orthorhombic Sr2PdO3 (001) grown on monoclinic VS4 (11-1) / ML-r2SCAN+rVV10 with HSE06 band edges / valence offset (film less substrate): 0.5 eV
tetragonal CaMoO4 (001) grown on anti-Ruddlesden-Popper Ca4P2O (101), coincidence cell 2 / ML-r2SCAN+rVV10 with HSE06 band edges / valence offset (film less substrate): -4.2 eV